Machine-learning estimates for materials that may not exist:

Q: What does ML-PBEsol give for Co2BC (No. 38)?
A: The resistivity at 300 K is 26.1 μΩ cm.

Q: What does ML-r2SCAN give for non-crystalline Zr54S20B13Ni13 (remark: a learned potential made the glass)?
A: The density is 6.21 g/cm³.

Task: estimate the ML-r²SCAN+rVV10 result for single-layer MoSe2 contacted by Nb2CS2.
Answer: unrelaxed work of separation 0.37 J/m²

Q: What does ML-r2SCAN give for the (011) surface of Fe2Co3 (Cmce)?
A: The work function is 4.38 eV.

Q: What does ML-r²SCAN+rVV10 give for CoF2(100) with a Rb2S(111) overlayer (remark: this method failed a lab check)?
A: The work of separation is 0.26 J/m².

Q: What does ML-r2SCAN give for non-crystalline Se60As28Si7S5 (remark: a learned potential made the glass)?
A: The static dielectric constant is 9.2.

Task: estimate the ML-r²SCAN+rVV10 result for Pm-3m Ni3Ge(111) on Fm-3m CaF2(111) (remark: this method failed a lab check).
Answer: work of separation 0.48 J/m²

Task: estimate the ML-r2SCAN result for RuSe2 (ruthenium diselenide) (No. 221).
Answer: hole mass 1.04 m_e

Q: What does ML-r²SCAN+rVV10 give for I41/amd LuVO4(110) on P6/mmm TaB2(0001) (remark: this method failed a lab check)?
A: The work of separation is 2.71 J/m².

Task: estimate the ML-r²SCAN+rVV10 result for single-layer PtS2 contacted by Ag(111).
Answer: unrelaxed work of separation 0.89 J/m²

Q: What does ML-r2SCAN give for a dilute Zn solute in Mn (I-43m)?
A: The heat of solution from its element is -0.31 eV.

Task: estimate the ML-HSE06 result for MgGaO3 (No. 63).
Answer: electronic permittivity 3.65

Q: What does ML-r²SCAN with HSE06 band edges give for Lu5Si3 on Si(001), with segregated Ba (remark: this method failed a lab check)?
A: The electron barrier is 0.19 eV.

Q: What does ML-r²SCAN+rVV10 with HSE06 band edges give for SrCO3(100) with a triclinic HfZrO4(101) [baddeleyite (-101)] overlayer?
A: The valence offset (film less substrate) is 0.44 eV.

Task: estimate the ML-r²SCAN+rVV10 result for Im-3m Ra(111) on P3121 GaPO4(0001) (remark: this method failed a lab check).
Answer: work of separation 3.11 J/m²

Task: estimate the ML-r²SCAN+rVV10 result for TaMnSe4 (No. 10).
Answer: estimated band gap 0.00 eV

Task: estimate the ML model of a dielectric-dependent hybrid + spin-orbit coupling result for the AgNbO3/CaHf0.5Ti0.5O3 heterojunction, (001) orientation, at the in-plane lattice constant of Sr0.5Pb0.5HfO3 (remark: this method failed a lab check).
Answer: electron barrier from the first layer into the second 1.37 eV

Task: estimate the ML-HSE06 + spin-orbit coupling result for ZnSe0.75Te0.25/Si0.6875Ge0.1875Sn0.125 on Si0.09375Ge0.90625(001) (remark: this method failed a lab check).
Answer: electron barrier from the first layer into the second -0.30 eV

Q: What does ML-r²SCAN+rVV10 give for La2SiP (No. 63)?
A: The shear modulus is 40.6 GPa.

Q: What does ML-r²SCAN+U give for AgFeB2O6 (No. 148)?
A: The shear modulus is 73 GPa.

Task: estimate the ML-r2SCAN result for a (01-12) slab of SnP2O7 (tin(IV) pyrophosphate) (No. 148).
Answer: ionization potential 8.72 eV

Task: estimate the ML-r²SCAN with HSE06 band edges result for Ga incorporated on the Cu sublattice in ScCuSrSe3 (No. 11) (remark: further charges may be stable).
Answer: transition level above valence band (+1/0) 0.96 eV

Task: estimate the ML-r²SCAN+D3 result for non-crystalline Se58S20Sb13As9 (remark: a learned potential made the glass).
Answer: formation energy -0.01 eV/atom

Task: estimate the ML-RPBE result for a (001) slab of CaSiS3 (No. 2).
Answer: adsorption energy of OH by RPBE 1.17 eV